Estimates from a network trained on simulations for known or invented materials (not first-principles results).

compound, space group, theory, remark, predicted onset energy in excess of the band gap Eg [eV]
MgBaS2, "Pmc2_1, no. 26", ML-r²SCAN shifted to the HSE06 gap, -, 0.561
Si2Ru5C3S5O35, "I-42m, no. 121", ML-r²SCAN+U+rVV10 shifted to the HSE06 gap, -, 0.045
SBr3Cl, Pmn21, ML-r²SCAN+rVV10 shifted to the HSE06 gap, -, 0.146
C13H9Cu2Ta3O4, Pc, ML-r²SCAN+rVV10 shifted to the HSE06 gap, -, 0.151
NaEr(SeO4)2, P21/m, ML-r²SCAN shifted to the HSE06 gap, 4f levels left out, 0.533
C14H15Hf3O4Np, "P-1, no. 2", ML-r²SCAN+rVV10 shifted to the HSE06 gap, -, 0.072
C12H8CoN4O2, "P2_1/c, no. 14", ML-r²SCAN+rVV10 shifted to the HSE06 gap, -, 0.083
RbAgTiO3, "C2/c, no. 15", ML-r²SCAN shifted to the HSE06 gap, -, 0.245
CaCd2SnP28, "Pmc2_1, no. 26", ML-r²SCAN shifted to the HSE06 gap, -, 0.191
LiCaCrF6, "P2_1/c, no. 14", ML-r²SCAN+U shifted to the HSE06 gap, -, 0.215
Ba2SnS4, "P6_3cm, no. 185", ML-r²SCAN+rVV10 shifted to the HSE06 gap, -, 0.189
Tl3Bi2ScTe6, "C2/m, no. 12", ML-r²SCAN shifted to the HSE06 gap + spin-orbit coupling, -, 0.492